Neural-network predictions (not calculations).

tetragonal TiH₂ (I4/mmm), (100) surface by ML-DFT (r2SCAN) => electron work function 3.59 eV
hexagonal MoRuP₂ (P6₃/mmc), (101̄3) surface by ML-DFT (r2SCAN) => electron work function 4.79 eV
tetragonal ScMgCu₄Ga₂ (P4/mmm), (113) surface by ML-DFT (r2SCAN) => electron work function 3.92 eV
trigonal ScCu₂P₂ (P3̄m1), (101̄2) surface by ML-DFT (r2SCAN) => electron work function 4.95 eV
tetragonal V₂MoIr (P4₂/mmc), (101) surface by ML-DFT (r2SCAN) => electron work function 4.18 eV
YGa3 (Pm-3m), (110) surface by ML-DFT (r2SCAN) => electron work function 4.01 eV
monoclinic S₂AgAu₂ (C2/m), (001) surface by ML-DFT (r2SCAN) => electron work function 5.36 eV
tetragonal Y₂InSi₂ (P4/mbm), (210) surface by ML-DFT (r2SCAN) => electron work function 3.88 eV